Estimated by a model fitted to DFT

[ML-estimated HSE06] zinc-blende CdTe in F-43m, Y on Cd's site next to a vacancy of Te (remark: shallow levels aren't counted): transition level ε(3+/1+) measured from the VBM = 0.68 eV
[surrogate HSE06] monoclinic zirconium(IV) oxide in P2₁/c, chromium–nickel defect pair (Crᵢ–Niᵢ) (remark: shallow levels aren't counted): transition level ε(5+/4+) measured from the VBM = 1.46 eV
[surrogate HSE06] 2H-tungsten(IV) selenide, aluminum–arsenic defect pair (AlW–AsW) (remark: shallow levels aren't counted): transition level ε(1−/2−) measured from the VBM = 0.64 eV
[ML-estimated HSE06] zinc-blende AlAs in F-43m, O on As's site next to interstitial Na (remark: shallow levels aren't counted): transition level ε(2+/0) measured from the VBM = 0.78 eV
[ML-HSE06] zircon (ZrSiO₄), rhenium–tin defect pair (ReSi–SnZr) (remark: shallow levels aren't counted): transition level ε(2+/1+) measured from the VBM = 2.86 eV
[ML-estimated HSE06] cubic diindium trioxide, bromine–nitrogen defect pair (BrO–NO) (remark: shallow levels aren't counted): transition level ε(1+/0) measured from the VBM = 1.49 eV
[ML-predicted HSE06] beta-gallium sesquioxide in C2/m, lithium–oxygen defect pair (Liᵢ–Oᵢ) (remark: shallow levels aren't counted): transition level ε(2+/1+) measured from the VBM = 0.97 eV
[estimated HSE06] zinc-blende ZnS in F-43m, F on S's site next to Nb on Zn's site (remark: shallow levels aren't counted): transition level ε(2+/1+) measured from the VBM = 1.9 eV
[ML-estimated HSE06] cubic diamond (carbon), vacancy–nitrogen defect pair (V_C–Nᵢ) (remark: shallow levels aren't counted): transition level ε(1+/0) measured from the VBM = 1.21 eV
[ML-HSE06] rutile germanium(IV) oxide, calcium–zinc defect pair (CaGe–ZnGe) (remark: shallow levels aren't counted): transition level ε(1+/0) measured from the VBM = 0.28 eV
[surrogate HSE06] InP (indium monophosphide), lanthanum–nitrogen defect pair (La_In–Nᵢ) (remark: shallow levels aren't counted): transition level ε(1+/0) measured from the VBM = 0.56 eV
[ML-HSE06] zinc-blende GaAs in F-43m, La on Ga's site next to interstitial Ga (remark: shallow levels aren't counted): transition level ε(3+/1+) measured from the VBM = 0.48 eV
[estimated HSE06] α-beryllium monoxide, titanium–chlorine defect pair (Ti_Be–Clᵢ) (remark: shallow levels aren't counted): transition level ε(3−/5−) measured from the VBM = 9.35 eV
[ML-predicted HSE06] monoclinic hafnium(IV) oxide, tungsten–copper defect pair (W_Hf–Cuᵢ) (remark: shallow levels aren't counted): transition level ε(4+/3+) measured from the VBM = 1.73 eV
[ML-predicted HSE06] Si (elemental silicon), chromium–silicon defect pair (Crᵢ–Siᵢ) (remark: shallow levels aren't counted): transition level ε(1+/0) measured from the VBM = 0.42 eV
[surrogate HSE06] 4H-carborundum in P6₃mc, manganese–vacancy defect pair (MnSi–VSi) (remark: shallow levels aren't counted): transition level ε(3−/4−) measured from the VBM = 3.12 eV
[surrogate HSE06] alpha-aluminum(III) oxide, iron–chromium defect pair (Fe_Al–Crᵢ) (remark: shallow levels aren't counted): transition level ε(3+/2+) measured from the VBM = 1.53 eV
[surrogate HSE06] HfSiO4 in I41/amd, Ag on Si's site next to P on Hf's site (remark: shallow levels aren't counted): transition level ε(1−/2−) measured from the VBM = 2.5 eV
[estimated HSE06] zincblende SiGe, scandium–vacancy defect pair (ScSi–VGe), an ordered alloy (remark: shallow levels aren't counted): transition level ε(2−/3−) measured from the VBM = 1.06 eV
[ML-estimated HSE06] rhombohedral lanthanum aluminium oxide, arsenic–vacancy defect pair (AsAl–VAl) (remark: shallow levels aren't counted): transition level ε(1−/3−) measured from the VBM = 3.83 eV
[ML-HSE06] InGaZnO₄ (indium gallium zinc oxide) in P2/m, selenium–tungsten defect pair (SeO–WIn), an ordered alloy (remark: shallow levels aren't counted): transition level ε(3+/2+) measured from the VBM = 1.99 eV
[ML-predicted HSE06] AlN (aluminium nitride), chlorine–silicon defect pair (ClN–SiAl) (remark: shallow levels aren't counted): transition level ε(1+/0) measured from the VBM = 5.31 eV
[estimated HSE06] HfZrO₄ (hafnium zirconate) in Pc, barium–tantalum defect pair (BaZr–TaHf), an ordered alloy (remark: shallow levels aren't counted): transition level ε(4−/5−) measured from the VBM = 5.38 eV
[estimated HSE06] GaSb (gallium(III) antimonide), phosphorus–scandium defect pair (PGa–ScGa) (remark: shallow levels aren't counted): transition level ε(2+/0) measured from the VBM = 0.39 eV
[estimated HSE06] GaN (gallium mononitride), hafnium–tungsten defect pair (HfGa–WGa) (remark: shallow levels aren't counted): transition level ε(1+/0) measured from the VBM = 3.07 eV
[ML-HSE06] 2H-moly disulfide in P6₃/mmc, silicon–hydrogen defect pair (Si_S–Hᵢ) (remark: shallow levels aren't counted): transition level ε(0/1−) measured from the VBM = 0.49 eV
[ML-predicted HSE06] sinoite (disilicon dinitride oxide), sulfur–vacancy defect pair (SO–VSi) (remark: shallow levels aren't counted): transition level ε(2−/4−) measured from the VBM = 5.16 eV
[estimated HSE06] h-boron nitride in P6₃/mmc, fluorine–cobalt defect pair (F_N–Coᵢ) (remark: shallow levels aren't counted): transition level ε(1+/0) measured from the VBM = 3.05 eV
[ML-estimated HSE06] cubic yttrium sesquioxide, antimony–zinc defect pair (SbY–ZnY) (remark: shallow levels aren't counted): transition level ε(3+/2+) measured from the VBM = 0.37 eV
[surrogate HSE06] rutile SnO2 in P42/mnm, F on O's site next to interstitial Mn (remark: shallow levels aren't counted): transition level ε(4+/3+) measured from the VBM = 0.86 eV
[surrogate HSE06] cubic scandium sesquioxide in Ia-3, carbon–copper defect pair (Cᵢ–Cuᵢ) (remark: shallow levels aren't counted): transition level ε(0/1−) measured from the VBM = 3.65 eV
[ML-estimated HSE06] ZnO (zinc monoxide), carbon–vacancy defect pair (CO–VZn) (remark: shallow levels aren't counted): transition level ε(3+/2+) measured from the VBM = 1.15 eV